Approximate values: calculated results with some random noise added.

The approximate r²SCAN functional places the segregation energy per point defect for the Ir Σ13(134) GB with interstitial C (site 3), substitutional F (expanded site) and substitutional N (compressed site) at about -0.96 eV.
The approximate r²SCAN result for the segregation energy per point defect of the Rh Σ11(113) grain boundary with Si substituted at the tight site is -0.32 eV.
Entry for a Σ = 5 (310) CSL boundary of Cu in its second atomic arrangement with C inserted in cavity no. 2: approximate HSE06 (Ansatz, on a learned potential's structure, coarse mesh) segregation energy per point defect = about -0.33 eV.
The approximate r2SCAN (Ansatz, on a learned potential's structure, coarse mesh) segregation energy per point defect for a (21-30) grain boundary in Ru with O in hole 1 is -2.28 eV.
Evaluating the segregation energy per point defect for Co Σ11(113) with N_i at GB site 1 with approximate r2SCAN (Ansatz, relaxing) gives about -0.06 eV.
